Learned estimates of DFT results for possibly hypothetical materials (not first-principles results).

With ML-r²SCAN+rVV10, we obtain for non-crystalline arsenic-selenium-sulfur (8 at.% As, 17 at.% Se and 75 at.% S) (remark: a learned potential made the glass) a Young's modulus of 10.6 GPa.
Calculations on non-crystalline calcium-silicon-antimony-tellurium (22 at.% Ca, 14 at.% Si, 10 at.% Sb and 54 at.% Te) with ML-r²SCAN+rVV10 (remark: a learned potential made the glass) yield a Young's modulus of 23.9 GPa.
With ML-r²SCAN+rVV10, we obtain for amorphous Fe40Ge25B25P10 oxide (remark: a learned potential made the glass) a Young's modulus of 56 GPa.
Calculations on non-crystalline Ta18.5La6.9Hf6O68.6 with ML-r²SCAN+rVV10 (remark: a learned potential made the glass) yield a Young's modulus of 96 GPa.
With ML-r2SCAN, we obtain for amorphous magnesium-copper (73 at.% Mg and 27 at.% Cu) (remark: a learned potential made the glass; the modulus is about 15% above a fully relaxed glass's) a Young's modulus of 49.1 GPa.
Calculations on amorphous Hf83Zr9La8 oxynitride with 42% N with ML-r²SCAN+rVV10 (remark: a learned potential made the glass) yield a Young's modulus of 152 GPa.
With ML-r²SCAN+rVV10, we obtain for non-crystalline Sn13.7Zn11.3In11.3Mg4O59.7 (remark: a learned potential made the glass) a Young's modulus of 114 GPa.
With ML-r²SCAN+rVV10, we obtain for non-crystalline P14.6W7.2Ta5.8O72.5 (remark: a learned potential made the glass) a Young's modulus of 50.6 GPa.
With ML-r2SCAN, we obtain for amorphous iron-tungsten-phosphorus (66 at.% Fe, 9 at.% W and 25 at.% P) (remark: a learned potential made the glass; the modulus is about 15% above a fully relaxed glass's) a Young's modulus of 156 GPa.
With ML-r²SCAN+rVV10, we obtain for amorphous Si76Ge11B7La6 oxide (remark: a learned potential made the glass) a Young's modulus of 58 GPa.
With ML-r²SCAN+rVV10, we obtain for amorphous In39La33Zr28 oxide (remark: a learned potential made the glass) a Young's modulus of 100 GPa.
Calculations on non-crystalline Si21.4Sr9Y7.1O62.5 with ML-r²SCAN+rVV10 (remark: a learned potential made the glass) yield a Young's modulus of 72 GPa.
With ML-r2SCAN, we obtain for amorphous zirconium-cobalt-silicon (49 at.% Zr, 34 at.% Co and 17 at.% Si) (remark: a learned potential made the glass; the modulus is about 15% above a fully relaxed glass's) a Young's modulus of 112 GPa.
With ML-r²SCAN+rVV10, we obtain for amorphous Au50Ge36Sc14 oxide (remark: a learned potential made the glass) a Young's modulus of 61 GPa.
With ML-r2SCAN, we obtain for non-crystalline molybdenum-titanium-nitrogen (75 at.% Mo, 20 at.% Ti and 5 at.% N) (remark: a learned potential made the glass; the modulus is about 15% above a fully relaxed glass's) a Young's modulus of 152 GPa.
With ML-r²SCAN+rVV10, we obtain for amorphous Si70Zr17Ge7B6 oxynitride with 37% N (remark: a learned potential made the glass) a Young's modulus of 117 GPa.